1. Be5Br12I4Li6 (space group Pnma, orthorhombic): ML-DFT-HSE06 predicted fundamental gap including spin–orbit effects 5.2 eV
2. La4InSiC2 (space group P-6m2): ML-DFT-r2SCAN transverse wave speed c_T 2.0 km/s
3. Y6ThSe8 (space group Cmmm): ML-DFT-r2SCAN reflectivity for light of wavelength 650 nm 58 %
4. RhS6Si (space group C2/m, monoclinic): ML-DFT-HSE06 predicted fundamental gap including spin–orbit effects 0.4 eV
5. YHfFe2 (space group P4/mmm): ML-DFT-r2SCAN spin polarization ratio at the Fermi level -51 %
6. CdNiYb (space group P-62m, hexagonal): ML-DFT-r2SCAN magnetization M 0.00 μB/atom
7. CaMg2Ni (space group Cmcm, orthorhombic): ML-DFT-r2SCAN RMS Fermi velocity 5.5 ×10⁵ m/s
8. AgLaNiP2 (space group P4/nmm, tetragonal): ML-DFT-r2SCAN ε_2^inter(1 eV) 20
9. Mg2STe (space group R3m, rhombohedral): ML-r²SCAN+rVV10 33 component of the elastic stiffness tensor in Voigt notation 79 GPa
10. Au6SbSn2 (space group C2/m, monoclinic): ML-DFT-r2SCAN plasmonic figure of merit −ε′/ε″ at 633 nm 0.9
11. BaS2 (space group C2/c, monoclinic), As_S, in the growth regime where the defect forms most readily: ML-r²SCAN+rVV10 with HSE06 band edges (remark: further charges may be stable) formation energy (charge +1, Fermi level at VBM) 1.7 eV
12. CuOS4 (space group C2/c): ML-r²SCAN+rVV10 and r²SCAN hole polaron binding energy 27 meV